# Learned estimates of DFT results for real and hypothetical materials

rhombohedral Mg3TeO6 (R-3), Cl at the O position (ClO), under the most favorable growth conditions for the defect
functional: ML-r2SCAN with HSE06 band edges
remark: further charges may be stable
formation energy (EF = Eg/2): 2.0 eV

rhombohedral P2TeS6 (R3), As at the S position (AsS), under the most favorable growth conditions for the defect
functional: ML-r2SCAN+rVV10 with HSE06 band edges
remark: further charges may be stable
formation energy (EF = Eg/2): 1.1 eV

NSi2 (P21/c), Al on Si's site, in the growth that favours it most
functional: ML-r2SCAN with HSE06 band edges
remark: further charges may be stable
formation energy (EF = Eg/2): 0.8 eV

triclinic Ca4P6O19 (P-1), F at the O position (FO), under the most favorable growth conditions for the defect
functional: ML-r2SCAN with HSE06 band edges
remark: further charges may be stable
formation energy (EF = Eg/2): 0.9 eV